Surrogate-model predictions

With ML-r2SCAN, we obtain for vacancy-mediated Bi diffusion on the Si sublattice in diamond-cubic Si (q=-2) a migration barrier of 1.78 eV.
Calculations on vacancy-mediated Lu diffusion on the C sublattice in 4H-SiC (q=-2) with estimated HSE06 yield a migration barrier of 4.3 eV.
Calculations on vanadium migration by the interstitial mechanism in HfO2 (space group Pca21) (polar orthorhombic, charge +3) with surrogate r2SCAN yield a migration barrier of 2.63 eV.
Calculations on Be migration by the interstitial mechanism in ZrO2 (space group P42/nmc) (tetragonal, charge +2) with ML-estimated HSE06 yield a migration barrier of 1.06 eV.
With surrogate r2SCAN, we obtain for La migration by the interstitial mechanism in CaF2 (space group Fm-3m) (fluorite-type, charge +3) a migration barrier of 3.09 eV.